Estimated by a model fitted to DFT

{"formula": "α-quartz SiO2", "sg": "P3221", "case": "Y on Si's site next to interstitial H", "xc": "ML-estimated HSE06", "complex binding energy for neutral pair from neutral constituents (isolated defects minus complex) [eV]": 5.91}
{"formula": "monoclinic zirconia", "sg": "P21/c, no. 14", "case": "Si diffusing interstitially, +2 charge state", "xc": "surrogate r²SCAN", "migration barrier [eV]": 2.56}
{"formula": "zinc-blende InP", "sg": "F-43m", "case": "As on In's site next to interstitial C", "xc": "ML-estimated HSE06", "complex binding energy for (As_In–C_i)[2+] from As_In[+] + C_i[+] (isolated defects minus complex) [eV]": 1.17}
{"formula": "ZnSe", "case": "B on the Zn site paired with In on the Zn site", "xc": "ML-predicted HSE06", "complex binding energy for (B_Zn–In_Zn)[0] from B_Zn[-] + In_Zn[+] (isolated defects minus complex) [eV]": 0.57}
{"formula": "orthorhombic disilicon dinitride oxide", "sg": "Cmc21, no. 36", "case": "diffusion of N-site Cl via N vacancies, -1 charge state", "xc": "ML-r²SCAN", "migration barrier [eV]": 4.62}
{"formula": "4H-silicon carbide", "case": "Be_Si-Te_Si associate", "xc": "ML-estimated HSE06", "remark": "shallow levels aren't counted", "(+/0) level relative to the valence band maximum [eV]": 0.3}
{"formula": "tetragonal ZrSiO4 (zirconium silicate)", "sg": "I41/amd, no. 141", "case": "As_O-Li_Zr associate", "xc": "estimated HSE06", "remark": "shallow levels aren't counted", "(4+/2+) level relative to the valence band maximum [eV]": 1.3}
{"formula": "c-silicon", "case": "O_Si-Cr_i associate", "xc": "ML-predicted HSE06", "complex binding energy for (O_Si–Cr_i)[0] from O_Si[-] + Cr_i[+] (isolated defects minus complex) [eV]": 2.12}
{"formula": "tetragonal strontium titanate", "case": "C_Sr-Hf_Ti associate", "xc": "ML-HSE06", "remark": "shallow levels aren't counted", "(3+/2+) level relative to the valence band maximum [eV]": 0.41}
{"formula": "monoclinic HfZrO4 (HZO)", "sg": "Pc, no. 7", "case": "C_i-H_i associate, atomically ordered alloy", "xc": "ML-predicted HSE06", "remark": "shallow levels aren't counted", "(5+/3+) level relative to the valence band maximum [eV]": 2.81}
{"formula": "h-boron nitride", "case": "Ga_B-Co_i associate", "xc": "ML-estimated HSE06", "remark": "shallow levels aren't counted", "(+/0) level relative to the valence band maximum [eV]": 3.09}
{"formula": "fcc aluminum", "sg": "Fm-3m, no. 225", "case": "diffusion of Al-site Ti via Al vacancies", "xc": "estimated r²SCAN", "migration barrier [eV]": 1.41}
{"formula": "molybdenite (molybdenum disulfide)", "sg": "P63/mmc, no. 194", "case": "Nb_Mo-Ta_Mo associate", "xc": "estimated HSE06", "complex binding energy for (Nb_Mo–Ta_Mo)[-] from Nb_Mo[-] + Ta_Mo[-] + h⁺ (isolated defects minus complex) [eV]": -0.22}
{"formula": "monoclinic InGaZnO4 (IGZO)", "sg": "P2/m, no. 10", "case": "Be_In-Sn_In associate, atomically ordered alloy", "xc": "surrogate HSE06", "remark": "shallow levels aren't counted", "(+/0) level relative to the valence band maximum [eV]": 0.45}
{"formula": "wurtzite ZnO", "sg": "P63mc", "case": "As on O's site next to Cd on Zn's site", "xc": "surrogate HSE06", "remark": "shallow levels aren't counted", "(0/-) level relative to the valence band maximum [eV]": 1.75}
{"formula": "ZnS", "sg": "F-43m", "case": "F migration by the interstitial mechanism, zinc-blende, charge -1", "xc": "ML-HSE06", "migration barrier [eV]": 1.26}
{"formula": "monoclinic hafnium oxide", "sg": "P21/c, no. 14", "case": "Ta_Hf-Cu_i associate", "xc": "ML-HSE06", "remark": "shallow levels aren't counted", "(0/-) level relative to the valence band maximum [eV]": 4.84}
{"formula": "rutile tin dioxide", "case": "Lu_Sn-Sc_Sn associate", "xc": "ML-predicted HSE06", "remark": "shallow levels aren't counted", "(0/-) level relative to the valence band maximum [eV]": 1.06}
{"formula": "zinc-blende SiGe", "case": "N_Ge-Sn_Si associate, atomically ordered alloy", "xc": "ML-predicted HSE06", "remark": "shallow levels aren't counted", "(0/-) level relative to the valence band maximum [eV]": 0.68}
{"formula": "zinc-blende gallium phosphide", "case": "C_Ga-N_i associate", "xc": "ML-estimated HSE06", "complex binding energy for neutral pair from neutral constituents (isolated defects minus complex) [eV]": 2.5}
{"formula": "rhombohedral LaAlO3", "sg": "R-3c", "case": "Fe on La's site next to interstitial N", "xc": "estimated HSE06", "remark": "shallow levels aren't counted", "(0/-) level relative to the valence band maximum [eV]": 2.76}
{"formula": "anatase (titanium dioxide)", "case": "Sb_Ti-F_i associate", "xc": "surrogate HSE06", "complex binding energy for Fermi energy at the conduction band edge (isolated defects minus complex) [eV]": 0.11}
{"formula": "cubic diamond (carbon)", "case": "S substitutional adjacent to a vanadium interstitial", "xc": "estimated HSE06", "remark": "shallow levels aren't counted", "(4+/3+) level relative to the valence band maximum [eV]": 0.36}
{"formula": "wurtzite aluminum nitride", "case": "Ti_Al-H_i associate", "xc": "surrogate HSE06", "remark": "shallow levels aren't counted", "(-/2-) level's depth below the conduction band minimum [eV]": 0.03}